Estimated by a model fitted to DFT

Calculations on a Ni3Sn4(100)/BaZrN2(001) junction with surrogate r2SCAN+rVV10 (remark: this method failed a lab check: work of separation) yield a work of separation of 1.96 J/m².
With surrogate r2SCAN+rVV10, we obtain for a diplatinum silicide (100)/orthorhombic strontium zirconate (001) junction (remark: this method failed a lab check: work of separation) a work of separation of 1.37 J/m².
Calculations on an indium(001)/BaMg2Sb2(0001) junction with surrogate r2SCAN+rVV10 (remark: this method failed a lab check: work of separation) yield a work of separation of 0.71 J/m².
With surrogate r2SCAN+rVV10, we obtain for a Nb4O5(201)/trimolybdenum silicide (111) junction a work of separation of 3.15 J/m².